According to an ML model of a calculation of effective masses (r²SCAN on HSE06's structure, without spin-orbit coupling), TaInSr2N4 (Pmn2_1, No. 31) has an avg. mh* of 2.0 m_e.